Formula & Method & Remark & Work per unit area to separate the interface into two free surfaces [J/m^2] \\
\hline
K2Te(111) [Fm-3m] on a ScF3(110) [Pm-3m] substrate & ML-r2SCAN+rVV10 & this method failed a lab check & 0.37 \\
P4/nmm CuMnAs(001) on P63/mmc MoSe2(0001) & ML-r2SCAN+rVV10 & this method failed a lab check & 1.03 \\
Fm-3m ThGe(100) on F-43m InP(111)B & ML-r2SCAN+rVV10 & this method failed a lab check & 1.78 \\
Al2O3(0001) [R-3c] on a RuTe2(111) [Pa-3] substrate & ML-r2SCAN+rVV10 & this method failed a lab check & 0.61 \\
Ti5Te4(110) [I4/m] on a BiTaO4(010) [Pnna] substrate & ML-r2SCAN+rVV10 & this method failed a lab check & 0.76 \\
BaTe(100) [Fm-3m] on a HfNiAs(110) [F-43m] substrate & ML-r2SCAN+rVV10 & this method failed a lab check & 0.97 \\
BeF2(10-10) [P3_121] on a PtS(101) [P4_2/mmc] substrate & ML-r2SCAN+rVV10 & this method failed a lab check & 0.81 \\
I4/mmm La2BiO2(101) on P63/mmc BaAgP(10-10) & ML-r2SCAN+rVV10 & this method failed a lab check & 0.85 \\
Au(110) [Fm-3m] on a Cu2GeTe3(010) [Imm2] substrate & ML-r2SCAN+rVV10 & this method failed a lab check & 1.15 \\
Ag(110) [Fm-3m] on an Ag2BaSnS4(001) [I222] substrate & ML-r2SCAN+rVV10 & this method failed a lab check & 0.90 \\
BaCu2O2(001) [I4_1/amd] on a MoSe2(0001) [P6_3/mmc] substrate & ML-r2SCAN+rVV10 & this method failed a lab check & 0.56 \\
HoTe(100) [Fm-3m] on a Si(110) [Fd-3m] substrate, lattice match 4 & ML-r2SCAN+rVV10 & this method failed a lab check & 1.57 \\
Ca3SiO(001) [Pnma] on a Si(100) [Fd-3m] substrate, lattice match 3 & ML-r2SCAN+rVV10 & this method failed a lab check & 1.87 \\
YSi2(10-11) [P6/mmm] on a ZrNi3(10-10) [P6_3/mmc] substrate & ML-r2SCAN+rVV10 & this method failed a lab check & 3.71 \\
ScPt3(110) [Pm-3m] on a Ti5Se4(100) [I4/m] substrate & ML-r2SCAN+rVV10 & this method failed a lab check & 2.12 \\
ScN(100) [Fm-3m] on a FeBO3(10-14) [R-3c] substrate & ML-r2SCAN+rVV10 & this method failed a lab check & 0.93 \\
P63mc MgTe(10-10) on Cm AlGa3N4(010) [wurtzite (11-20)] & ML-r2SCAN+rVV10 & this method failed a lab check & 0.86 \\
ZrGe2(001) [Cmcm] on a GaAs(100) [F-43m] substrate & ML-r2SCAN+rVV10 & this method failed a lab check & 1.44 \\
Pm-3m MgAg(110) on Fm-3m Ag(111) & ML-r2SCAN+rVV10 & this method failed a lab check & 2.08 \\
Cmce KO(110) on I41/amd YSi2(103), fit 4 & ML-r2SCAN+rVV10 & this method failed a lab check & 1.10 \\
Pm-3m PbTiO3(100) on Fm-3m PbS(100) & ML-r2SCAN+rVV10 & this method failed a lab check & 1.05 \\
Ta4AlC3(0001) [P6_3/mmc] on a MgO(100) [Fm-3m] substrate, lattice match 2 & ML-r2SCAN+rVV10 & this method failed a lab check & 0.83 \\
ScSb(100) [Fm-3m] on a BaSnO3(110) [Pm-3m] substrate & ML-r2SCAN+rVV10 & this method failed a lab check & 1.45 \\
Ca(100) [Fm-3m] on a MgSc2S4(110) [Fd-3m] substrate & ML-r2SCAN+rVV10 & this method failed a lab check & 1.53 \\